Compound & Symmetry & Case & Method & Remark & Result \\
\hline
ZnTa2O6 & P42/mnm & In on Zn's site, in the growth that favours it most & ML-r2SCAN with HSE06 band edges & further charges may be stable & formation energy with Fermi level in mid gap -0.8 eV \\
HgCu$_2$SiTe$_4$ & I$\bar{4}$2m & substitutional Li impurity at the Hg site & ML-hybrid DFT (HSE06) & further charges may be stable & transition level above valence band (0/-1) 0.0 eV \\
Cu$_2$Ta & P6$_3$/mmc & - & ML-DFT (r2SCAN) & - & plasma frequency 3.7 eV \\
RuFeCaB$_2$ & I$\bar{4}$m2 & (112) face & ML-DFT (r2SCAN) & - & work function 3.7 eV \\
B1 NaH(100)/4H SiC(11$\bar{2}$0) & - & - & ML-r2SCAN+rVV10 with HSE06 band edges & - & valence offset (film less substrate) -2.4 eV \\
CdS0.8125Te0.1875/AlAs0.625Sb0.375 on In0.375Al0.625As(001) & - & - & ML-HSE06 + spin-orbit coupling & this method failed a lab check & hole barrier from the first layer into the second -0.9 eV \\
Au$_4$VHf & P4/mmm & pair of Hf_Au and Au_Hf antisite defects, charge: 0 & ML-DFT (r2SCAN) & - & energy to exchange two nearby atoms 1.8 eV \\
HfSn on top of Ga$_2$AsSb(001) & - & - & ML-r2SCAN with HSE06 band edges & this method failed a lab check & electron barrier 0.0 eV \\
Sr$_5$Bi$_2$O$_8$ & I4/mmm & (110) face & ML-DFT (r2SCAN) & - & surface energy 0.5 J/m² \\
SnHfSi$_2$O$_7$ & C2 & substitutional Al impurity at the Hf site & ML-DD-RSH-CAM & further charges may be stable & transition level above valence band (0/-1) 1.4 eV \\
Au$_8$Cu$_4$Tb & I4/mmm & neutral Cu-site vacancy, Cu-rich & ML-DFT (r2SCAN) & - & formation energy 0.6 eV \\
Gd3Ru4Si12 & Pnnm & - & ML-DFT (r2SCAN) & - & estimated band gap 0.0 eV \\
SnP$_3$ on top of ZnO(000$\bar{1}$) & - & - & ML-DFT (r2SCAN) & - & interface energy 0.7 J/m² \\
Ge-Ni glass (42 at.% Ni, balance Ge) & - & - & ML-DFT (r2SCAN) & a learned potential made the glass; the modulus is about 15% above a fully relaxed glass's & Young's modulus 83 GPa \\
Ni(111) on top of Hf-ended HfB$_2$(0001) & - & - & ML-r2SCAN+rVV10 & this method failed a lab check & work of separation 5.4 J/m² \\
NaIrF6 & R-3 & - & ML-DFT (r2SCAN) & - & hole mass 26 m_e \\
orthorhombic Ag$_2$SeO$_4$(011)/orthorhombic Ca$_2$Nb$_2$O$_7$(010) & - & - & ML-r2SCAN+rVV10 with HSE06 band edges & - & valence offset (film less substrate) 0.9 eV \\
amorphous S oxynitride with 36% N & - & - & ML-hybrid DFT (HSE06) & a learned potential made the glass & estimated gap with tail states 3.9 eV \\
TlCs$_2$I$_5$ & Pnma & - & ML-r2SCAN+rVV10 & - & hole mass 1.6 m_e \\
Se-Te-Ge-S glass (39 at.% Te, 12 at.% Ge and 6 at.% S, balance Se) & - & - & ML-r2SCAN+rVV10 & a learned potential made the glass & Young's modulus 16 GPa \\
AgNb$_{0.25}$Ta$_{0.75}$O$_3$–SrTiO$_3$ heterointerface on a (001) K$_{0.5}$Ag$_{0.5}$TaO$_3$ substrate & - & - & an ML model of a dielectric-dependent hybrid + spin-orbit coupling & this method failed a lab check & hole barrier from the first layer into the second 0.3 eV \\
hexagonal TiSe(10$\bar{1}$0) with a tetragonal Ta$_2$Ni(211) overlayer & - & - & ML-r2SCAN+rVV10 & this method failed a lab check & work of separation 2.9 J/m² \\
Tc$_2$RuZn & Fm$\bar{3}$m & (111) face & ML-r2SCAN+rVV10 & - & surface energy 2.9 J/m² \\
VP on top of In$_2$AsP(001) & - & - & ML-DFT (r2SCAN) & - & interface energy 1.4 J/m² \\
NiGa$_3$Sb$_9$O$_3$ & Pmmn & - & ML-hybrid DFT (HSE06) & - & estimated band gap 0.1 eV \\
SnAl$_4$Se$_7$ & Pc & substitutional Si impurity at the Al site, in the growth that favours it most & ML-r2SCAN+rVV10 with HSE06 band edges & further charges may be stable & formation energy with Fermi level in mid gap 0.7 eV \\
Sc$_2$InBiBr$_6$ & P4 & - & ML-r2SCAN+rVV10 & - & electron effective mass 2.0 electron masses \\
Pd5S2 & Cm & - & ML-r2SCAN+rVV10 & - & shear modulus 31 GPa \\
BiLuO$_3$–LaScO$_3$ heterointerface on a (001) GdScO$_3$ substrate & - & - & an ML model of a dielectric-dependent hybrid + spin-orbit coupling & this method failed a lab check & electron barrier from the first layer into the second 1.6 eV \\
P6/mmm NbAu2(11-20) on P42/ncm AuBr(001) & - & - & ML-r2SCAN+rVV10 with HSE06 band edges & this method failed a lab check & electron barrier 1.7 eV \\
Co(0001) on top of Ta$_2$O$_5$(110) & - & - & ML-r2SCAN+rVV10 with HSE06 band edges & - & electron barrier 1.8 eV \\
SiAlCaON glass (25.6 at.% Si, 7.2 at.% Al, 4.9 at.% Ca, 52.9 at.% O and 9.3 at.% N) & - & - & ML-r2SCAN with HSE06's shift & a learned potential made the glass; this method failed a lab check & estimated Tauc gap 6.0 eV \\